Within ML-r2SCAN meta-GGA, Ir5Ga2Si in Pbam is found to have a daylight through a 10 nm film of 15.7 %. Within ML-r2SCAN meta-GGA, ZrMgIrGe2 in I-4m2 is found to have a daylight through a 10 nm film of 24.2 %. CoZn2Al in I4/mmm was studied in ML-r2SCAN meta-GGA, where its daylight through a 10 nm film equals 16.2 %. Within ML-r2SCAN meta-GGA, Ta2Nb4InSn in Pmmm is found to have a daylight through a 10 nm film of 19.3 %. Within ML-r2SCAN+rVV10, ScMnAu4 in P2/m is found to have a daylight through a 10 nm film of 30.1 %. Sc3IrB4 in Pmmm was studied in ML-r2SCAN meta-GGA, where its daylight through a 10 nm film equals 30.1 %. Zr4MoPd3 in P4/mmm was studied in ML-r2SCAN meta-GGA, where its daylight through a 10 nm film equals 28.2 %. Within ML-r2SCAN meta-GGA, Y2PdGa in P6mm is found to have a daylight through a 10 nm film of 33.8 %. Sc10GeSb6 in P-31m was studied in ML-r2SCAN meta-GGA, where its daylight through a 10 nm film equals 34.7 %. Y2RhCu in Pm-3m was studied in ML-r2SCAN meta-GGA, where its daylight through a 10 nm film equals 43.4 %. Y4GeSnS2 in I-4m2 was studied in ML-r2SCAN meta-GGA, where its daylight through a 10 nm film equals 39.8 %. Within ML-r2SCAN meta-GGA, Zr3Ir7 in C2/m is found to have a daylight through a 10 nm film of 17.3 %. Within ML-r2SCAN meta-GGA, CuTi3Se6 in R-3 is found to have a daylight through a 10 nm film of 44.7 %. Within ML-r2SCAN meta-GGA, Mg2Ru2Ga in Cmce is found to have a daylight through a 10 nm film of 24.9 %. Ba6RhPt in Amm2 was studied in ML-r2SCAN meta-GGA, where its daylight through a 10 nm film equals 40.2 %. Within ML-r2SCAN meta-GGA, LaH2 in Fm-3m is found to have a daylight through a 10 nm film of 59.8 %. VCr5Ir6RuPt7 in R3m was studied in ML-r2SCAN meta-GGA, where its daylight through a 10 nm film equals 11.7 %. Within ML-r2SCAN+rVV10, LiCaInGaMo in I-42m is found to have a daylight through a 10 nm film of 26.6 %. SrCo2Si in P63/mmc was studied in ML-r2SCAN meta-GGA, where its daylight through a 10 nm film equals 35.2 %. CaMgAu2Ge in I-4m2 was studied in ML-r2SCAN meta-GGA, where its daylight through a 10 nm film equals 27.1 %. Within ML-r2SCAN meta-GGA, Nb5WMo6 in Immm is found to have a daylight through a 10 nm film of 19.6 %. Within ML-r2SCAN meta-GGA, MgCuAgIn in F-43m is found to have a daylight through a 10 nm film of 11.2 %. Within ML-r2SCAN meta-GGA, Hf4MgPd14Au15 in Cmm2 is found to have a daylight through a 10 nm film of 20.4 %. Mg2CdSb2 in Ibam was studied in ML-r2SCAN+rVV10, where its daylight through a 10 nm film equals 21.5 %. Ba5AlZn7PdPt in P21/m was studied in ML-r2SCAN meta-GGA, where its daylight through a 10 nm film equals 36.0 %. Ni5Zn2GeB2 in P4/mbm was studied in ML-r2SCAN meta-GGA, where its daylight through a 10 nm film equals 31.2 %. Within ML-r2SCAN meta-GGA, Yb10Zr2In12CuSn in C2/m is found to have a daylight through a 10 nm film of 21.8 %. Within ML-r2SCAN meta-GGA, SrAg4As2 in R-3m is found to have a daylight through a 10 nm film of 21.9 %. SrPtIr2 in R3m was studied in ML-r2SCAN meta-GGA, where its daylight through a 10 nm film equals 23.1 %. Within ML-r2SCAN meta-GGA, Sr2Ni4AlSi3 in P-4m2 is found to have a daylight through a 10 nm film of 37.9 %. Sc24TiIn6Ir in Amm2 was studied in ML-r2SCAN meta-GGA, where its daylight through a 10 nm film equals 30.4 %. Within ML-r2SCAN meta-GGA, Sr4Au9In13 in P-6m2 is found to have a daylight through a 10 nm film of 25.6 %.